Estimated by a model fitted to DFT

Calculations on a Si–Fe defect pair (Siᵢ–Feᵢ) in diamond cubic Si (#227) with surrogate HSE06 hybrid DFT (remark: shallow levels aren't counted) yield a (+/0) defect level above the top of the valence band of 0.44 eV.